Approximate values from a learned model for materials that may not exist (not first-principles results)

Calculations on tetragonal NbTi<sub>3</sub>C<sub>4</sub> (I4/mmm, No. 139) with ML-r²SCAN yield an energy of formation of -0.93 eV/atom.
Calculations on the (11-1) surface of monoclinic Cu<sub>2</sub>V<sub>2</sub>MnB<sub>2</sub> (C2, No. 5) with ML-r²SCAN yield a work function of 4.19 eV.